Estimates from a network trained on simulations for possibly hypothetical materials

Calculations on As4La2MnPd3 (space group P-4m2, No. 115) with ML-r²SCAN yield a shear modulus of elasticity of 36.1 GPa.